Calculated results with some random noise added

θ-Al2O3, -4 state of vacancy-assisted Be on Al sites (with V_Al)
functional: approximate r2SCAN
remark: The guest and the vacancy have formal charges of one sign, so they may repel, and be kept together only by the definition
long-range migration barrier (along [0 1 0]): 2.19 eV

anatase TiO2, W_Ti–V_Ti pair in the -2 charge state
functional: approximate r2SCAN
migration enthalpy (along [1 0 0]): 2.72 eV

SiC (P63mc), O migration by the interstitial mechanism, 4H, charge -2
functional: approximate HSE06
migration enthalpy (within the (0 0 1) plane): 2.79 eV

orthorhombic YF3, Sn_int(0)
functional: approximate HSE06
kinetic barrier to long-range diffusion (along [0 1 0]): 0.79 eV

GeO2 (P42/mnm), +2 state of Zn_int, rutile
functional: approximate r2SCAN
migration barrier (along [0 0 1]): 0.41 eV

HfO2 (P21/c), Br_int [-1], monoclinic
functional: approximate r2SCAN
remark: The r2SCAN search in 240 sites also met a path whose top is at only about 1.2 eV
migration barrier (within the (1 0 0) plane): 1.2 eV

In2O3 (Ia-3), diffusing Mg interstitials carrying total charge +2, bixbyite
functional: approximate r2SCAN
long-range migration barrier (in all three dimensions): 1.29 eV

ZrN (Fm-3m), Ru migration by the vacancy mechanism, rock-salt, on Zr's site, paired with a vacancy of Zr
functional: approximate r2SCAN
remark: The lowest form has the vacancy as far from the guest as the definition allows, so they may repel, and be kept together only by the definition
migration barrier (in all three dimensions): 2.61 eV

YOF (R-3m), Au migration by the interstitial mechanism, rhombohedral, charge -1
functional: approximate r2SCAN
remark: In r2SCAN a form with the displaced host atom further from the guest, or the host further rearranged, lies up to 0.4 eV below the lowest compact form
long-range migration barrier (within the (0 0 1) plane): 0.76 eV

Ga2O3, K interstitial carrying total charge +1, β-phase
functional: approximate r2SCAN
energy barrier for diffusion (excluding formation) (along [0 1 0]): 0.52 eV

α-quartz SiO2, +2 state of mobile interstitial Hf
functional: approximate r2SCAN
remark: The lowest form's or the saddle's largest moves, in the smaller cell and then in HSE06, add up to over 0.8 Å, so HSE06's value is less sure; At the highest saddle the closed shell isn't the lowest electronic state
kinetic barrier to long-range diffusion (along [0 0 1]): 1.81 eV

BN (F-43m), Zr substituting B and migrating via a B vacancy, q = -2, zinc-blende
functional: approximate HSE06
hopping barrier for long-range diffusion (in all three dimensions): 5.15 eV

Co (P63/mmc), interstitial H diffusion, hcp
functional: approximate r2SCAN
diffusion barrier (in all three dimensions): 0.4 eV

GaN, Ge interstitial in the +4 charge state, wurtzite
functional: approximate HSE06
remark: In r2SCAN a form with the displaced host atom further from the guest, or the host further rearranged, lies up to 0.5 eV below the lowest compact form
migration barrier (within the (0 0 1) plane): 1.56 eV

ZrO2 (P21/c), Ge migration by the interstitial mechanism, monoclinic, charge 0
functional: approximate HSE06
migration energy (within the (1 0 0) plane): 3 eV

BeO, Ti_Be with a neighbouring V_Be carrying total charge 0, wurtzite
functional: approximate r2SCAN
diffusion barrier (within the (0 0 1) plane): 2.25 eV